Within ML-r2SCAN+rVV10, TiN (100) [Fm3̄m] on Cu₃TaSe₄ (110) [P4̄3m] is found to have a shortest distance across of 1.92 Å.
Sr₄PtO₆ in R3̄c was studied in ML-r2SCAN, where its elastic constant (C11) equals 166 GPa.
Within ML-r2SCAN with HSE06 band edges, the interface between RhGa and AlGaN₂ (0001̄) (remark: this method failed a lab check) is found to have a hole barrier of 1.86 eV.
ordered Ca₀.₂₅Sr₀.₇₅O in Pm3̄m was studied in ML-r2SCAN shifted to the HSE06 gap, where its onset of direct absorption at 10 per μm equals 5.49 eV.